Surrogate-model predictions

- I4/mcm W2B(211) on Fm-3m YP(100): ML-estimated r²SCAN+rVV10 W<sub>sep</sub> 2.7 J/m^2
- Pm-3m LaSn3(110) on Pm-3m VRh3(110): ML-estimated r²SCAN+rVV10 W<sub>sep</sub> 3.5 J/m^2
- film of R-3m Y<sub>2</sub>C (0001) on Fm-3m LaH<sub>2</sub> (111): ML-estimated r²SCAN+rVV10 W<sub>sep</sub> 1.4 J/m^2
- film of Fd-3m YNi<sub>2</sub> (110) on I4/mmm TiAl<sub>3</sub> (112): ML-estimated r²SCAN+rVV10 W<sub>sep</sub> 3.7 J/m^2
- film of Pnma Cr<sub>3</sub>C (011) on P4/mmm TiAl (001): ML-estimated r²SCAN+rVV10 W<sub>sep</sub> 5.3 J/m^2
- film of Fm-3m Pt (111) on Pm-3m Ni<sub>3</sub>Si (110): ML-estimated r²SCAN+rVV10 W<sub>sep</sub> 4.5 J/m^2
- Pm-3m ScPt3(111) on P6/mmm YSi2(10-10): ML-estimated r²SCAN+rVV10 W<sub>sep</sub> 3.2 J/m^2
- Ta(110) on ScN(001) (rock salt structure): ML-estimated r²SCAN+rVV10 (remark: this method failed its lab check) W<sub>sep</sub> 2.3 J/m^2
- film of Pm-3m LuPd (111) on R-3m NaRhO<sub>2</sub> (0001): ML-estimated r²SCAN+rVV10 (remark: this method failed a lab check: work of separation) W<sub>sep</sub> 0.9 J/m^2
- film of P6<sub>3</sub>/mmc Re (10-10) on P6<sub>3</sub>/mmc Mo<sub>2</sub>GaC (0001): ML-estimated r²SCAN+rVV10 W<sub>sep</sub> 5.9 J/m^2
- C2/c Ta6S(100) on F-43m AlP(110): ML-estimated r²SCAN+rVV10 (remark: this method failed a lab check: work of separation) W<sub>sep</sub> 2.3 J/m^2
- film of P4<sub>2</sub>/mnm TaO<sub>2</sub> (100) on Im-3m Li (111): ML-estimated r²SCAN+rVV10 W<sub>sep</sub> 1.4 J/m^2
- Imm2 Cu2GeTe3(010) on Cmce Ga(100): ML-estimated r²SCAN+rVV10 W<sub>sep</sub> 0.6 J/m^2
- film of I4/m Zr<sub>5</sub>Te<sub>4</sub> (110) on Amm2 KNbO<sub>3</sub> (010): ML-estimated r²SCAN+rVV10 (remark: this method failed a lab check: work of separation) W<sub>sep</sub> 1 J/m^2
- film of Pm-3m LaPd<sub>3</sub> (110) on Pnnm Ti<sub>2</sub>Se (010): ML-estimated r²SCAN+rVV10 W<sub>sep</sub> 3 J/m^2
- film of Fm-3m AcH<sub>2</sub> (110) on P4mm BaTiO<sub>3</sub> (110): ML-estimated r²SCAN+rVV10 (remark: this method failed a lab check: work of separation) W<sub>sep</sub> 1.9 J/m^2
- film of Pm-3m TbZn (100) on Cmce KO (110): ML-estimated r²SCAN+rVV10 (remark: this method failed a lab check: work of separation) W<sub>sep</sub> 2.7 J/m^2
- film of Fm-3m Pd (111) on Im-3m Li (111): ML-estimated r²SCAN+rVV10 W<sub>sep</sub> 3.1 J/m^2
- Fm-3m Pd(100) on P63/mmc Ru(10-11): ML-estimated r²SCAN+rVV10 W<sub>sep</sub> 4.7 J/m^2
- I4/mcm Ta2Si(112) on P-3m1 SrMg2Bi2(0001): ML-estimated r²SCAN+rVV10 (remark: this method failed a lab check: work of separation) W<sub>sep</sub> 2.2 J/m^2
- film of P6<sub>3</sub>/mmc Mg (10-10) on Pnma YAlO<sub>3</sub> (110): ML-estimated r²SCAN+rVV10 (remark: this method failed a lab check: work of separation) W<sub>sep</sub> 1.2 J/m^2
- film of P312 SrGeTeO<sub>6</sub> (0001) on R-3c Ga<sub>2</sub>O<sub>3</sub> (0001): ML-estimated r²SCAN+rVV10 W<sub>sep</sub> 1.1 J/m^2
- film of P-3m1 La<sub>2</sub>O<sub>2</sub>Se (0001) on P6<sub>3</sub>/mmc Zr<sub>2</sub>N<sub>2</sub>S (0001): ML-estimated r²SCAN+rVV10 W<sub>sep</sub> 1.4 J/m^2
- film of R-3m Y<sub>2</sub>C (0001) on Fm-3m CoSi<sub>2</sub> (111): ML-estimated r²SCAN+rVV10 W<sub>sep</sub> 3.8 J/m^2
- film of P6<sub>4</sub>22 TaSi<sub>2</sub> (0001) on R-3m LiPb (10-11): ML-estimated r²SCAN+rVV10 W<sub>sep</sub> 1.7 J/m^2
- film of P6<sub>3</sub>/mmc Os (0001) on Pnma PdGe (011): ML-estimated r²SCAN+rVV10 W<sub>sep</sub> 3.1 J/m^2
- film of P6<sub>3</sub>/mmc Re (10-11) on R-3m Sr<sub>3</sub>V<sub>2</sub>O<sub>8</sub> (0001): ML-estimated r²SCAN+rVV10 (remark: this method failed a lab check: work of separation) W<sub>sep</sub> 1.3 J/m^2
- Fm-3m LaMg3(110) on R-3m B(01-12): ML-estimated r²SCAN+rVV10 (remark: this method failed a lab check: work of separation) W<sub>sep</sub> 3.2 J/m^2
- film of R-3m Pt<sub>3</sub>Te<sub>4</sub> (0001) on Fm-3m CaF<sub>2</sub> (111): ML-estimated r²SCAN+rVV10 (remark: this method failed a lab check: work of separation) W<sub>sep</sub> 0.3 J/m^2
- film of P2<sub>1</sub>/m ZrTe<sub>3</sub> (001) on Pa-3 CuS<sub>2</sub> (100): ML-estimated r²SCAN+rVV10 W<sub>sep</sub> 0.3 J/m^2
- film of R-3m PdCoO<sub>2</sub> (0001) on P6<sub>3</sub>/mmc MnAs (10-10): ML-estimated r²SCAN+rVV10 W<sub>sep</sub> 3.2 J/m^2
- film of I4<sub>1</sub>/amd ThCl<sub>4</sub> (100) on P6<sub>3</sub>mc CdSe (0001)A: ML-estimated r²SCAN+rVV10 W<sub>sep</sub> 0.5 J/m^2